Properties predicted by machine learning for real and hypothetical materials:

Task: estimate the ML-r²SCAN result for AlSb(001) covered by Bi.
Answer: energy per unit interface area 0.5 J/m^2

Q: What does ML-r²SCAN give for InAs(001) covered by ZrN?
A: The energy per unit interface area is 1.3 J/m^2.

Task: estimate the ML-r²SCAN result for AlP(001) covered by Pb.
Answer: energy per unit interface area 0.9 J/m^2

Q: What does ML-r²SCAN give for BeCu on Si(001), with segregated Sc?
A: The energy per unit interface area is 0.8 J/m^2.

Q: What does ML-r²SCAN give for BeTe(110) covered by Mo₂B?
A: The energy per unit interface area is 1.8 J/m^2.

Task: estimate the ML-r²SCAN result for Si(110) covered by ErZn₁₂.
Answer: energy per unit interface area 0.9 J/m^2

Q: What does ML-r²SCAN give for InAs(110) covered by YIr₂?
A: The energy per unit interface area is 0.4 J/m^2.

Task: estimate the ML-r²SCAN result for Ga₂AsSb(001) covered by IrSn.
Answer: energy per unit interface area 0.6 J/m^2

Task: estimate the ML-r²SCAN result for β-Ga₂O₃(001) covered by VPt₂.
Answer: energy per unit interface area 1.7 J/m^2

Q: What does ML-r²SCAN give for N-terminated diamond(001) covered by Pt?
A: The energy per unit interface area is 4.2 J/m^2.

Task: estimate the ML-r²SCAN result for AlN(101̄0) covered by Ti₅Sn₃.
Answer: energy per unit interface area 1.8 J/m^2

Q: What does ML-r²SCAN give for BeTe(001) covered by ZrNi?
A: The energy per unit interface area is 0.3 J/m^2.

Q: What does ML-r²SCAN give for β-Ga₂O₃(001) covered by V₃Si?
A: The energy per unit interface area is 0.2 J/m^2.

Task: estimate the ML-r²SCAN result for PtSn4 on GaP(001).
Answer: energy per unit interface area 0.8 J/m^2

Task: estimate the ML-r²SCAN result for 4H-SiC(0001) covered by Sc.
Answer: energy per unit interface area -0.7 J/m^2

Q: What does ML-r²SCAN give for AuCu on BP(001)?
A: The energy per unit interface area is 1.0 J/m^2.

Q: What does ML-r²SCAN give for Zn on Cd2SeTe(001)?
A: The energy per unit interface area is 0.4 J/m^2.

Task: estimate the ML-r²SCAN result for diamond(001) covered by NbPt₂.
Answer: energy per unit interface area 4.5 J/m^2

Q: What does ML-r²SCAN give for Si(111) covered by Pd₅B₂?
A: The energy per unit interface area is -0.2 J/m^2.

Q: What does ML-r²SCAN give for TaNi3 on ZnS(001)?
A: The energy per unit interface area is 1.3 J/m^2.

Q: What does ML-r²SCAN give for NiSi2 on diamond(111)?
A: The energy per unit interface area is 2.9 J/m^2.

Q: What does ML-r²SCAN give for InAs(001) covered by HfC?
A: The energy per unit interface area is 0.8 J/m^2.

Task: estimate the ML-r²SCAN result for CdSe(0001̄) covered by MoNi₃.
Answer: energy per unit interface area 1.1 J/m^2

Q: What does ML-r²SCAN give for TaPt2 on Ge(001)?
A: The energy per unit interface area is 0.9 J/m^2.